Estimates, from a fitted model

Columns: ML-estimated bandgap [electron volts]; ML-estimated incompressibility [GPa]; ML-estimated Debye temperature [kelvin]; ML-estimated linear thermal expansion coefficient [10⁻⁶/K]; ML-estimated electronic dielectric constant
Ba₄Se₃O₄: 1.8 45.5 210 18.1 4.96
ruthenium cobalt phosphide (Ru₀.₉₉Co₀.₀₁P₄): 0.43 153 600 7.1 15.2
Cd₃Rb₂Ge₅Te₆S₈: 2.1 22.6 170 15.4 6.1
Na₂ZrCl₂Se₂O₆: 4.6 28.5 280 23.0 3.12
sodium lithium iron oxide (Na₃.₈₄Li₀.₁₆FeO₃): 2.1 54 390 21.0 3.06
indium gallium phosphide (In₀.₈Ga₀.₂P): 1.6 71 320 5.3 9.3
Ba2Y0.8Sm0.2InTe5: 1.3 32.1 170 13.6 7.3
Cu₆PS₅Cl₀.₉₇O₀.₀₃: 2.2 73 280 13.7 6.7
potassium titanium silver sulfide (K₂TiAg₂S₄): 2.3 27.5 220 22.1 4.84
Cs6ZnSe4 [P63mc]: 2.8 16.5 120 30.6 3.77
Ce₂SeO₂: 2.3 93 310 11.8 4.99
trigonal IrSe₁.₉S₀.₁ [P-3m1, trigonal]: 0.8 86 230 9.8 15.9
GeP2: 1.5 41.5 350 13.3 11.1
As₂GeS₆Tl₂: 2.0 22.5 180 19.1 7.0
Cd₁.₆Mg₂.₄GeSi: 0.56 56 370 14.8 16.7
GeO₀.₅S₀.₅: 1.9 32.5 270 13.1 7.8
sodium niobium molybdenum oxide (NaNb₀.₉₂Mo₀.₀₈O₃): 3.3 110 470 12.5 4.49
manganese cobalt bromide (Mn₀.₄Co₀.₆Br₂): 3.8 17.5 150 20.6 3.98
cubic Al₀.₉₉Ga₀.₀₁As₀.₅₆Sb₀.₄₄ [F-43m, cubic]: 1.7 66 340 4.4 9.1
Ba₁.₇₅Sr₀.₂₅MgGe₆N₆O₆: 3.9 94 430 7.5 3.74
CuAl0.64Cr0.36Te2: 0.8 46.3 200 9.0 9.7
GaSb₀.₈₉As₀.₁₁: 0.64 58 280 6.6 14.3
RbBi₃F₂O₄: 3.2 45.4 210 18.1 4.26
thulium zinc iridium oxide (Tm₄ZnIr₂O₁₁): 0.9 173 360 8.1 5.9